Estimated by a model fitted to DFT

surrogate r2SCAN+rVV10 run on Hf(0001)/Si3N4(10−10) (β-silicon nitride structure) stack (remark: this method failed its lab check) finished: ideal work of separation (W_sep) = 3.27 J m-2
surrogate r2SCAN+rVV10 run on hexagonal NbAu2(11-20) deposited on tetragonal WSi2(101) finished: separation work = 3.51 J m-2
surrogate r2SCAN+rVV10 run on cubic LaCd(111) deposited on cubic LaPb3(110) finished: separation work = 2 J m-2
surrogate r2SCAN+rVV10 run on rhombohedral Bi(01-12) deposited on cubic ZrN(100) finished: separation work = 1.37 J m-2
surrogate r2SCAN+rVV10 run on cubic TmMg(100) deposited on rhombohedral LaAlO3(01-12) (remark: this method failed a lab check: work of separation) finished: separation work = 1.73 J m-2
surrogate r2SCAN+rVV10 run on orthorhombic Cu2SnTe3(101) deposited on cubic Cs2PtCl6(111) (remark: this method failed a lab check: work of separation) finished: separation work = 0.37 J m-2
surrogate r2SCAN+rVV10 run on orthorhombic SrGa2Te4(110) deposited on hexagonal WSe2(0001) finished: separation work = 0.21 J m-2
surrogate r2SCAN+rVV10 run on hexagonal Ti2GaC(10-10) deposited on cubic TiIr3(110) finished: separation work = 3.38 J m-2
surrogate r2SCAN+rVV10 run on Pm-3m TiRu(111) on P4/mmm TiAlN2(001) [rock salt (100)] finished: separation work = 3.3 J m-2
surrogate r2SCAN+rVV10 run on rhombohedral Bi3Se4(0001) deposited on trigonal PtSe2(0001) finished: separation work = 0.28 J m-2
surrogate r2SCAN+rVV10 run on pyrite CoS2(100) deposited on tetragonal MnAl(001) finished: separation work = 3.2 J m-2
surrogate r2SCAN+rVV10 run on P-4m2 AlGaAs2(100) [zincblende (110)] on Pn-3m Ag2O(110) finished: separation work = 2.09 J m-2
surrogate r2SCAN+rVV10 run on cubic LaSe(100) deposited on tetragonal CdSiAs2(110) (remark: this method failed a lab check: work of separation) finished: separation work = 1.35 J m-2
surrogate r2SCAN+rVV10 run on Pm-3m MgPd(111) on Fd-3m YNi2(111) finished: separation work = 2.87 J m-2
surrogate r2SCAN+rVV10 run on Sn(100)/NbC(110) (rock salt type) stack (remark: this method has passed no lab check, and failed one on pairs that react) finished: ideal work of separation (W_sep) = 2.27 J m-2
surrogate r2SCAN+rVV10 run on WC-type MoP(10-10) deposited on perovskite Ti3AlN(100) finished: separation work = 3.2 J m-2